Estimates for ideal, clean interfaces

When Si-ended La<sub>2</sub>SiO<sub>5</sub>(010) covered by Al(111) is calculated with ML-predicted r2SCAN+rVV10 (remark: this method failed a lab check: a work of adhesion's change between two substrates), the work of separation is 1.04 J/m².

We ran ML-predicted r2SCAN+rVV10 on Ta(110) on top of HgIn(10-14) and found that its work of separation is 2.64 J/m².

We ran ML-predicted r2SCAN+rVV10 on P63/m Ti3Se4(10-10) on P-62m SrAs(10-10) (remark: this method failed a lab check: work of separation) and found that its work of separation is 1.43 J/m².

When BaSrTi<sub>2</sub>O<sub>6</sub>(110) [perovskite (100)] on top of Na<sub>2</sub>Se(111) is calculated with ML-predicted r2SCAN+rVV10, the work of separation is 1.02 J/m².

We ran ML-predicted r2SCAN+rVV10 on LaMg(100) on top of OsAl<sub>2</sub>(101) (remark: this method failed a lab check: work of separation) and found that its work of separation is 2.93 J/m².

When LaMg(110) on top of ZnIn<sub>2</sub>Se<sub>4</sub>(100) is calculated with ML-predicted r2SCAN+rVV10 (remark: this method failed a lab check: work of separation), the work of separation is 1.63 J/m².

We ran ML-predicted r2SCAN+rVV10 on cubic TaN(100) on top of Cu<sub>2</sub>O(110) (remark: this method failed a lab check: work of separation) and found that its work of separation is 1.7 J/m².

We ran ML-predicted r2SCAN+rVV10 on Al(100) on top of TaO<sub>2</sub>(101) and found that its work of separation is 1.81 J/m².

When Cr<sub>5</sub>B<sub>3</sub>(112) on top of VTc(111) is calculated with ML-predicted r2SCAN+rVV10, the work of separation is 5.39 J/m².

We ran ML-predicted r2SCAN+rVV10 on Zr(0001) on MgB-ended MgB2(10−14) (aluminium diboride structure) (remark: this method has passed no lab check, and failed one on pairs that react) and found that its work of separation is 3.7 J/m².

We ran ML-predicted r2SCAN+rVV10 on Co<sub>2</sub>FeAl(100) on top of TaRu(101) and found that its work of separation is 4.65 J/m².

We ran ML-predicted r2SCAN+rVV10 on Ti<sub>2</sub>N(110) on top of RbI(100) (remark: this method failed a lab check: work of separation) and found that its work of separation is 0.62 J/m².